Estimates, from a fitted model

Columns: ML-estimated band gap [electron volts]; ML-estimated Debye θ [K]; ML-estimated bulk modulus [gigapascals]; ML-estimated thermal conductivity k [W m⁻¹ K⁻¹]; ML-estimated low-frequency dielectric constant
AlN₅O₁₄ 4.50 300 16 2.2 4.28
LiMgP0.93V0.07O4 4.69 700 90 3.7 7.2
GdZn₂InSe₅ 2.09 220 49 1.1 13.3
RbLaZn₂Br₂O₃ 5.00 210 31 1.4 9.0
LaSmS₃ 2.16 280 76 1.4 21.1
Hg₃AsSe₄I₀.₇H₀.₃ 1.88 130 28 0.34 20.2
Bi₂Te₀.₀₉Se₂.₉₁ 0.41 180 40 1.0 99
BiFe0.14Br0.86 0.44 120 24 0.66 24.0
LaCd₃Sb₃ 0.14 190 45 1.5 26.6
orthorhombic K₁.₉₈Cs₀.₀₂PdSe₂ (Immm) 1.45 200 32 1.6 9.5
Li0.027Cu0.153HfSe2 0.93 210 59 1.4 21.3
Sb₂Te₁.₈S₀.₂Se 0.42 180 41 0.72 168
CuH6N2Br2 2.70 230 19 1.2 5.6
Rb₀.₄Cs₀.₆F 9.78 190 27 0.79 7.6
CH₅N₂Sn₀.₂₅Al₀.₇₅I₃ 2.18 160 10 1.2 5.7
In0.62Ga0.38Bi0.0318As0.9682 0.53 260 65 5.7 15.0
ordered Al₀.₅Ga₀.₅Sb 1.20 280 57 18 13.8
P63mc Ga0.25In0.75N 1.32 430 140 33 12.0
Ag₁.₇₈Li₀.₂₂S₄SnZn 1.92 240 52 0.9 9.0
WSe₀.₁S₁.₉ 2.03 260 58 70 11.2
Zn₃Te₂MoO₁₀ 3.95 290 46 1.3 11.4
CaCe₂Se₄ 1.86 240 59 1.3 17.1
CaLaNiP₂H₃O₁₀ 5.04 510 90 2.3 8.9
Na₂ZnO₂ 3.45 420 62 4.5 8.4
K₂Te₀.₂Se₀.₈ 1.93 190 17 2.1 5.8
Ba₁₀In₃Bi₂Rh₃O₂₂ 1.94 300 100 1.0 19.1
LiZrBiPb2S6 1.13 220 50 0.68 113
Cu3AsSe3S 0.76 260 71 1.9 14.0
CsPb2Br3.5Cl1.5 3.83 120 14 0.29 22.7
Rb₂CdTb₀.₁Se₁.₉O₆ 4.67 260 40 1.1 8.7
As₀.₈KP₂.₂Si₂ 1.63 320 39 4.6 11.5
BaCuPSe3 2.04 200 36 0.9 11.2